| Compound | Symmetry | Method | Lowest bare plasma energy over all polarisations [eV] |
|---|---|---|---|
| La<sub>2</sub>ScPd<sub>4</sub>Ga<sub>3</sub> | #115 | ML-r²SCAN | 2.28 |
| Mg<sub>13</sub>Mo | #12 | ML-r²SCAN | 3.20 |
| Pd<sub>2</sub>NiSe<sub>6</sub> | #12 | ML-r²SCAN+rVV10 | 1.68 |
| Si<sub>6</sub>IrRhW<sub>6</sub> | #152 | ML-r²SCAN | 1.96 |
| Zr2NiCu | P4/mmm | ML-r²SCAN | 3.91 |
| Hf<sub>8</sub>C<sub>3</sub>Sb<sub>2</sub>S<sub>3</sub> | #164 | ML-r²SCAN | 1.94 |
| Sc<sub>4</sub>RhZn<sub>3</sub> | #47 | ML-r²SCAN | 3.71 |
| HgSn<sub>2</sub>Bi<sub>2</sub> | #127 | ML-r²SCAN+rVV10 | 4.94 |
| PuPt<sub>3</sub>Pb<sub>4</sub>Au | #166 | ML-r²SCAN | 2.74 |
| La<sub>3</sub>Mg<sub>2</sub>RhIr<sub>2</sub>Sn | #8 | ML-r²SCAN | 2.23 |
| MgOsAl | #74 | ML-r²SCAN | 3.71 |
| Cd<sub>3</sub>Sn<sub>2</sub>Sb<sub>3</sub>As<sub>7</sub> | #156 | ML-r²SCAN+rVV10 | 1.04 |
| CaZrZn<sub>15</sub>Mo<sub>3</sub> | #2 | ML-r²SCAN | 2.30 |
| GdY<sub>2</sub>S<sub>3</sub> | #71 | ML-r²SCAN | 5.24 |
| Mg8IrPd2 | Immm | ML-r²SCAN | 4.22 |
| Nb<sub>5</sub>Rh<sub>4</sub>Ga | #123 | ML-r²SCAN | 4.68 |
| SrCaAu<sub>2</sub>Ga<sub>4</sub> | #71 | ML-r²SCAN | 3.63 |
| Cr<sub>3</sub>Co<sub>5</sub> | #187 | ML-r²SCAN | 2.64 |
| Y<sub>8</sub>C<sub>3</sub>NS<sub>4</sub> | #166 | ML-r²SCAN | 2.99 |
| Ca<sub>8</sub>InSn<sub>2</sub> | #71 | ML-r²SCAN | 1.65 |
| Ca8PdAl2 | C2/m | ML-r²SCAN | 1.82 |
| Al<sub>18</sub>Zn<sub>4</sub>Ag<sub>11</sub> | #36 | ML-r²SCAN | 3.27 |
| SrCa4Pd5 | P4/mmm | ML-r²SCAN | 3.87 |
| La<sub>3</sub>Sm<sub>10</sub>Al<sub>12</sub>Ni<sub>6</sub>Ir<sub>7</sub> | #62 | ML-r²SCAN | 1.33 |
| InBi<sub>2</sub> | #164 | ML-r²SCAN | 7.41 |
| Hf6Ir5Cu | Cmmm | ML-r²SCAN | 3.86 |
| Y<sub>2</sub>RhIn<sub>3</sub> | #194 | ML-r²SCAN | 2.10 |
| LiYSn | #186 | ML-r²SCAN | 1.58 |
| Y8Tl3In3MoIr | Pm | ML-r²SCAN | 1.61 |
| Pd<sub>2</sub>TaIn | #123 | ML-r²SCAN | 5.59 |
| Zn<sub>5</sub>Al<sub>3</sub> | #65 | ML-r²SCAN | 9.66 |
| CaPtGaSn | #38 | ML-r²SCAN | 3.98 |